Surrogate-model predictions

## 3C-SiC, O(i) with charge -2
estimated HSE06 results
migration energy: 2.99 eV